Formula; Method; Remark; Ideal work of separation [J/m2]
monoclinic ScTaO₄(010) covered by cubic CoCr₂O₄(110), lattice match 3; ML-r2SCAN+rVV10; this method failed a lab check; 1.55
cubic Cu₃TaSe₄(110) covered by B3 AlSb(110); ML-r2SCAN+rVV10; this method failed a lab check; 0.71
cubic GaP(110) covered by cubic LaS(100); ML-r2SCAN+rVV10; this method failed a lab check; 1.20
pyrite CuS₂(100) covered by tetragonal Zr₂Si(101); ML-r2SCAN+rVV10; this method failed a lab check; 3.64